Machine-learning estimates, not calculations

{"compound": "tetragonal dicobalt boride (110) with an orthorhombic platinum silicide (011) overlayer", "method": "surrogate r²SCAN+rVV10", "ideal work of separation (W_sep) [J/m2]": 4.26}
{"compound": "orthorhombic Ru2Si(001) with a tetragonal diiron boride (101) overlayer", "method": "surrogate r²SCAN+rVV10", "ideal work of separation (W_sep) [J/m2]": 4.27}
{"compound": "monoclinic strontium metaniobate (010) with a cubic cadmium selenide (110) overlayer", "method": "surrogate r²SCAN+rVV10", "ideal work of separation (W_sep) [J/m2]": 0.53}
{"compound": "orthorhombic aluminum tantalate (010) with an orthorhombic diniobium carbide (100) overlayer", "method": "surrogate r²SCAN+rVV10", "remark": "this method failed a lab check: work of separation", "ideal work of separation (W_sep) [J/m2]": 2.41}
{"compound": "orthorhombic BaPd(010) with an orthorhombic dinickel germanide (100) overlayer", "method": "surrogate r²SCAN+rVV10", "ideal work of separation (W_sep) [J/m2]": 1.64}
{"compound": "rhombohedral SrZrN2(10-14) with a tetragonal pentatungsten trisilicide (110) overlayer", "method": "surrogate r²SCAN+rVV10", "remark": "this method failed a lab check: work of separation", "ideal work of separation (W_sep) [J/m2]": 2.05}
{"compound": "antifluorite dirhodium phosphide (111) with a cubic HfRu(111) overlayer", "method": "surrogate r²SCAN+rVV10", "ideal work of separation (W_sep) [J/m2]": 4.04}
{"compound": "Pm-3m RuAl(100) on Pm-3m Ti3AlC(100)", "method": "surrogate r²SCAN+rVV10", "ideal work of separation (W_sep) [J/m2]": 7.22}
{"compound": "trigonal hafnium diselenide (0001) with an orthorhombic Ru5Si3(010) overlayer", "method": "surrogate r²SCAN+rVV10", "remark": "this method failed a lab check: work of separation", "ideal work of separation (W_sep) [J/m2]": 0.86}
{"compound": "MoSi2-type OsAl2(101) with a hcp lutetium(10-11) overlayer", "method": "surrogate r²SCAN+rVV10", "remark": "this method failed a lab check: work of separation", "ideal work of separation (W_sep) [J/m2]": 3.44}
{"compound": "zircon-type gadolinium vanadate (110) with an orthorhombic CaTi2O4(001) overlayer", "method": "surrogate r²SCAN+rVV10", "remark": "this method failed a lab check: work of separation", "ideal work of separation (W_sep) [J/m2]": 1.54}
{"compound": "CsCl-type TbZn(100) with a cubic niobium monoxide (110) overlayer", "method": "surrogate r²SCAN+rVV10", "ideal work of separation (W_sep) [J/m2]": 3.03}
{"compound": "sillenite bismuth silicon oxide (110) with a rock-salt potassium iodide (110) overlayer", "method": "surrogate r²SCAN+rVV10", "ideal work of separation (W_sep) [J/m2]": 0.6}
{"compound": "orthorhombic platinum digermanide (010) with a CsCl-type TmTl(100) overlayer", "method": "surrogate r²SCAN+rVV10", "ideal work of separation (W_sep) [J/m2]": 3.04}
{"compound": "pyrochlore calcium pyrotantalate (100) with a cubic Ta3Al2C(100) overlayer", "method": "surrogate r²SCAN+rVV10", "remark": "this method failed a lab check: work of separation", "ideal work of separation (W_sep) [J/m2]": 2.39}
{"compound": "Pm-3n Nb3Au(111) on I4/mcm RbN3(100)", "method": "surrogate r²SCAN+rVV10", "remark": "this method failed a lab check: work of separation", "ideal work of separation (W_sep) [J/m2]": 1.2}